Machine-learning estimates, not calculations

4H-SiC, pair made of a substitutional Cl impurity at the C site and a substitutional N impurity at the Si site; ML-predicted HSE; binding energy E_b (Cl_C²⁺ + N_Si⁰ → (Cl_C–N_Si)²⁺, energy cost of separating the pair): 3.54 eV
alpha-quartz SiO2 (space group P3221), N on O's site next to Sc on Si's site; ML-estimated HSE; binding energy E_b (N_O⁺ + Sc_Si⁺ → (N_O–Sc_Si)²⁺, energy cost of separating the pair): 2.99 eV
A-type La2O3, pair made of a substitutional Al impurity at the La site and a substitutional C impurity at the O site; ML-HSE; binding energy E_b (Al_La⁰ + C_O²⁻ → (Al_La–C_O)²⁻, energy cost of separating the pair): 0.64 eV
monoclinic HfO2 (space group P21/c), interstitial Cu next to interstitial Li; estimated HSE; binding energy E_b (Cu_i³⁺ + Li_i⁺ → (Cu_i–Li_i)⁴⁺, energy cost of separating the pair): -0.4 eV
alpha-GaN, pair made of a substitutional Hf impurity at the Ga site and a substitutional Zr impurity at the Ga site; surrogate HSE; binding energy E_b (neutral pair from neutral constituents, energy cost of separating the pair): -0.19 eV
β-Ga2O3 (space group C2/m), Ba on Ga's site next to P on O's site; estimated HSE; binding energy E_b (neutral pair from neutral constituents, energy cost of separating the pair): 2.15 eV
sinoite (Si2N2O), pair made of a substitutional F impurity at the N site and a substitutional I impurity at the N site; surrogate HSE; binding energy E_b (Fermi level at the conduction band minimum, energy cost of separating the pair): 0.37 eV
BN (space group F-43m), Sn on B's site next to Zr on B's site; ML-estimated HSE; binding energy E_b (Sn_B⁻ + Zr_B⁰ → (Sn_B–Zr_B)⁻, energy cost of separating the pair): 1.62 eV